Cs6ZnO4 (P42/nmc) by ML-r2SCAN meta-GGA => static dielectric constant 12.6
amorphous Sb62Al38 oxynitride with 24% N by ML-r2SCAN meta-GGA (remark: a learned potential made the glass) => formation energy -1.78 eV/atom
Mg0.3125Zn0.6875O/Cd0.0625Zn0.9375O on GaN(0001) by ML-HSE06 + SOC (remark: this method failed a lab check) => hole barrier from the first layer into the second -0.31 eV
BaSiN2 (Cmce) by ML-r2SCAN meta-GGA => static dielectric constant 15.2